{"compound": "W3PtCuN", "space_group": "R3m", "method": "ML-r2SCAN", "predicted band gap [eV]": 0.00}
{"compound": "Ti3RhGe4", "space_group": "Pm", "method": "ML-r2SCAN", "predicted band gap [eV]": 0.00}
{"compound": "Pnma CaTiO3(001) on P63/mmc MoTe2(0001)", "method": "ML-r2SCAN+rVV10 with HSE06 band edges", "VBO (film relative to the substrate) [eV]": -2.17}
{"compound": "rhombohedral Ba3Nb2O8(0001)/cubic BAs(110) interface, fit 3", "method": "ML-r2SCAN+rVV10 with HSE06 band edges", "VBO (film relative to the substrate) [eV]": -0.38}
{"compound": "orthorhombic Pd3Te2(010) contact on cubic SrTe(100)", "method": "ML-r2SCAN+rVV10 with HSE06 band edges", "remark": "this method failed a lab check", "electron Schottky barrier [eV]": 1.23}
{"compound": "P-3m1 Ag2BaS2(0001) on C2/c BiVO4(110)", "method": "ML-r2SCAN+rVV10", "remark": "this method failed a lab check", "W_sep [J/m²]": 0.57}
{"compound": "Ti", "space_group": "No. 194", "system": "isolated Pt solute atom", "method": "ML-r2SCAN", "dissolution energy from the elemental solute [eV]": -1.80}
{"compound": "Ir2RuO7(1 0 1) surface", "space_group": "No. 136", "method": "ML-r2SCAN", "electron work function [eV]": 5.92}
{"compound": "La2Al3Si", "space_group": "Pmm2", "method": "ML-r2SCAN", "E_f [eV atom⁻¹]": -0.63}
{"compound": "Fm-3m Au(110) on P63mc GaN(10-10), fit 3", "method": "ML-r2SCAN+rVV10", "remark": "this method failed a lab check", "W_sep [J/m²]": 1.72}
{"compound": "amorphous Si65Zn21Al10La4 oxide", "method": "ML-r2SCAN with HSE06's shift", "remark": "a learned potential made the glass; this method failed a lab check", "predicted Tauc gap [eV]": 5.61}
{"compound": "K2CuTaSe2S2", "space_group": "C2", "method": "ML-HSE06", "predicted band gap [eV]": 3.03}
{"compound": "amorphous Al70La19Y11 oxide", "method": "ML-r2SCAN with HSE06's shift", "remark": "a learned potential made the glass; this method failed a lab check", "predicted Tauc gap [eV]": 6.07}
{"compound": "CuIrHo(0 1 0) surface", "space_group": "No. 74", "method": "ML-r2SCAN", "electron work function [eV]": 3.76}
{"compound": "HfCs2F6", "space_group": "No. 164", "method": "ML-r2SCAN and r2SCAN+rVV10", "ε_inf": 2.24}
{"compound": "a-Sc0.7Nb0.3O1.8 on top of InP", "method": "ML-r2SCAN with hybrid band edges", "remark": "a learned potential made the glass; this method failed a lab check", "conduction band offset (insulator relative to the semiconductor) [eV]": 1.94}